Machine-learning estimates, not calculations

Formula & Method & Remark & Ideal work of separation [J/m²] \\
\hline
P6/mmm SrPd5(11-21) on Fm-3m Rh(111) & ML-estimated r2SCAN+rVV10 & - & 3.37 \\
Pnnm Zr2Se(010) on R-3m Sb2Te3(0001) & ML-estimated r2SCAN+rVV10 & this method failed a lab check: work of separation & 1.86 \\